Estimates, from a fitted model

# ML-estimated bandgap [eV]; ML-estimated formation enthalpy [eV per atom]
Cs1.6K0.4Li2TiO4 (P-1), 4.87 -2.48
La3Ga0.9Yb0.1CuS7, 2.36 -1.88
EuHgGeS4, 2.35 -1.04
Li2La2Ti3O10, 3.56 -3.34
RbSb3(TeO6)2, 3.76 -1.50
NbBi3O7, 2.70 -1.79
ZnSe0.26Te0.74, 2.16 -0.66
Ba0.59Si2Sr0.41, 1.21 -0.46
In0.15Sb1.85Se, 0.61 -0.19
Bi1.94Ga0.06O3, 3.04 -1.27
K4V2HgS8, 1.92 -1.09
Rb0.3Cs0.7PbI3, 1.92 -1.05
HgIn2O4, 2.37 -1.51
Co0.1005Rh0.5695S2, 1.23 -0.49
BaLu2ZnS5, 2.67 -2.07
Ta2Ir2O9, 1.52 -2.01